According to ML-DFT-r2SCAN, a-B-Si-Al-O-N (cation ratio B:Si:Al = 38:34:28, N/(N+O) = 0.14) (remark: a learned potential made the glass) has a static dielectric constant of 5.03.

At the ML-r²SCAN and r²SCAN+rVV10 level, orthorhombic CsLa₂I₇ (Cmmm, No. 65) shows an electronic permittivity of 4.08.

According to ML-DFT-HSE06, the (100) surface of orthorhombic CdBiON (Pca2₁, No. 29) (from the bulk band edges) has an ionization energy of 5.12 eV.

According to ML-r²SCAN+rVV10 with HSE06 band edges, In₂O₃(0001) (corundum type) with a Tl(0001) overlayer has an electron barrier of -0.26 eV.

At the ML-r²SCAN+rVV10 level, Ru(0001) on Al-ended AlB2(10−14) (aluminium diboride structure) (remark: this method failed a lab check) shows a work of separation of 3.93 J/m².

At the ML-r²SCAN+rVV10 with HSE06 band edges level, a LiCl(100) [Fm3̄m]/SnO₂(101) [P4₂/mnm] heterostructure shows a valence offset (film less substrate) of 0.18 eV.

According to ML-DFT-r2SCAN, BaTa3CrO7 (Cc) has a bulk modulus of 160 GPa.

According to ML-DFT-r2SCAN, tetragonal Cu₂ZnSiS₄ (I4̄2m, No. 121) has a shear modulus of 38.4 GPa.

At the ML-DFT-r2SCAN level, the (110) surface of tetragonal Sc₂WO₆ (P4₂/mnm, No. 136) (from the bulk band edges) shows an ionization energy of 7.57 eV.

At the ML-DFT-r2SCAN level, the (112̄0) surface of rhombohedral SrCa₂MnPHF₄ (R3̄m, No. 166) shows an ionization energy of 3.12 eV.

According to ML-r²SCAN+rVV10 with HSE06 band edges, TaN(101̄1) [P6̄2m] on a CaS(100) [Fm3̄m] substrate (remark: this method failed a lab check) has an electron barrier of 0.83 eV.

At the ML-DFT-r2SCAN level, trigonal Mn₆Nb₂FeAs₃O₁₈ (P3̄m1, No. 164) (remark: without LO-TO splitting) shows a highest zone-center phonon of 855 cm⁻¹.

According to ML-r²SCAN+rVV10, a-Hf₀.₃₃Zn₀.₂₈In₀.₂₇Mg₀.₁₂Ox (remark: a learned potential made the glass) has a formation energy of -2.59 eV/atom.

At the ML-DFT-r2SCAN level, tetragonal TaZn₁₃ (I4₁/a, No. 88) shows an estimated band gap of 0.00 eV.

According to ML-HSE06 + SOC, the In₀.₁₈₇₅Al₀.₁₂₅Ga₀.₆₈₇₅As₀.₈₇₅Sb₀.₁₂₅/In₀.₃₇₅Al₀.₀₆₂₅Ga₀.₅₆₂₅P interface on GaAs(001) (remark: this method failed a lab check) has a hole barrier from the first layer into the second of 0.71 eV.

At the ML-r²SCAN+rVV10 level, H21C16SN9 (P3) shows a shear modulus of 4.9 GPa.

According to an ML model of a dielectric-dependent hybrid + SOC, the β-Al₁.₅In₀.₂₅Ga₀.₂₅O₃/β-In₀.₂₅Al₀.₇₅GaO₃ interface on β-Ga₂O₃(2̄01) (remark: this method failed a lab check) has a hole barrier from the first layer into the second of -0.24 eV.

According to ML-r²SCAN+rVV10 with HSE06 band edges, SrNb₄O₆(001) [P4/mmm] on a MgTa₂O₆(100) [P4₂/mnm] substrate (remark: this method failed a lab check) has an electron barrier of 0.34 eV.

At the ML-DFT-r2SCAN level, the Au impurity in Ta at T = 550 K shows a free energy of segregation to grain boundaries of -0.55 eV.

According to ML-DFT-PBEsol, tetragonal YCo₂Ru₂ (I4/mmm, No. 139) has a phonon-limited resistivity at 300 K of 36.7 μΩ cm.

According to ML-DFT-r2SCAN, a neutral As vacancy in AgMgAsS3 (Cc) (As-rich) has a formation energy of 2.47 eV.

At the ML-DFT-r2SCAN level, C10H10S8 (P-1) shows an electronic permittivity by r2SCAN of 3.88.

At the ML-DFT-HSE06 level, the (110) surface of monoclinic Cu₃V₄Se₈ (Cm, No. 8) (from the bulk band edges) shows an ionization energy of 5.61 eV.

According to ML-r²SCAN+rVV10 with HSE06 band edges, SrTl(111) [Pm3̄m] on a CaO(100) [Fm3̄m] substrate (remark: this method failed a lab check) has an electron barrier of 1.99 eV.

At the ML-r²SCAN+U level, monoclinic CaLaMgTaO₆ (P2₁, No. 4) shows a bulk modulus of 155 GPa.

According to ML-DFT-HSE06, a-Si₀.₅₆La₀.₂₅Al₀.₁₉Ox (remark: a learned potential made the glass) has an estimated gap with tail states of 5.72 eV.

At the ML-DFT-r2SCAN level, a-Si-Al-Y-O-N (cation ratio Si:Al:Y = 60:29:11, N/(N+O) = 0.07) (remark: a learned potential made the glass) shows a formation energy of -2.90 eV/atom.

According to ML-DFT-r2SCAN, KLiTa4Te3 (Cmcm) has a shear modulus of 17.8 GPa.

At the ML-r²SCAN+rVV10 with HSE06 band edges level, Cmcm BaPd(010) on Pnma GeS(100) (remark: this method failed a lab check) shows an electron barrier of 0.39 eV.

According to ML-DFT-r2SCAN, a dilute Sn solute in W has a heat of solution from its element of 1.84 eV.

According to ML-HSE06 + SOC, the AlSb/MgSe₀.₅₆₂₅S₀.₄₃₇₅ interface on AlAs₀.₂₅Sb₀.₇₅(001) (remark: this method failed a lab check) has a hole barrier from the first layer into the second of 2.27 eV.

At the ML-DD-r²SCANH with spin-orbit coupling level, triclinic HfCe₃O₈ (P1, No. 1) shows an estimated band gap of 3.66 eV.